Estimates, from a fitted model

For each compound: ML-estimated elastic modulus [GPa]; ML-estimated bulk modulus B [GPa]; ML-estimated isotropic shear modulus [GPa]; ML-estimated Debye temperature [K]; ML-estimated formation enthalpy [eV/atom]
Sn0.01Ru0.99O1.97 is 270 275 100 580 -1.07
Er2Yb2Lu2Ir6O21 is 190 202 73 355 -2.27
Al2Ba0.2Gd2O7Sr0.8 is 250 173 110 549 -3.62
CrRhNi is 250 199 100 435 -0.07
Ti3PtC2 is 280 219 110 507 -0.90
Si2CuSb is 100 79 41 329 0.02
P63/mmc Ta0.56Fe0.44 is 260 237 100 343 -0.13
HfTaNbAlFeC5 is 370 255 150 562 -0.54
P-3m1 TeAs2 is 65 45.9 25 222 -0.06
K6P is 4.6 5.5 1.8 120 -0.17
Y3AlC is 160 86 65 418 -0.57
ZrV1.97Ga0.03 is 66 129 26 237 -0.08
Rb3Ta3H5Ge is 45 32.2 17 197 -0.23
Ta0.264B0.066Fe0.22Al0.45 is 270 184 100 439 -0.40
Ti3Mn2C3N2 is 330 233 130 688 -0.92
Pm-3n Hf3P is 190 144 71 240 -0.89
DyAl8Fe7Ru6 is 220 173 90 435 -0.41
Nb4.6Ga3.4O0.02 is 250 169 100 411 -0.36
Ti0.92Ga0.08 is 130 106 48 399 -0.12
HoSb3Pb4O14 is 120 102 47 317 -1.79
Ti0.2Ho0.8 is 66 47.2 26 193 -0.05
CsLiO is 31 25.6 12 199 -1.59
ZnH6SO7 is 43 36.8 17 390 -1.32
Mo5SiGe2 is 300 235 110 500 -0.26
Ti0.97Mg0.03 is 120 103 45 410 -0.02
Ti4Be11Co is 260 134 110 786 -0.27
AlCrB is 330 188 140 780 -0.36
Si10Fe3 is 260 147 100 658 -0.23
GeZn3 is 76 72 28 275 0.00
Ta0.58V0.42C is 502 316 210 669 -0.67
Cu2N2O7 is 38 26.2 15 285 -0.42
Ti0.36V0.64C is 480 264 200 913 -0.71